These calculated values have been blurred a little, so none is exact

alpha-Al2O3, substitutional F on the O sublattice next to Ti on the Al site | approximate HSE06 | binding energy for F_O(+1) + Ti_Al(0) → F_O–Ti_Al(+1): 0.06 eV
monoclinic HfO2, single Nb atom replacing Hf adjacent to a single O vacancy | approximate HSE06 | fixed-charge binding energy (q = -3): 0.77 eV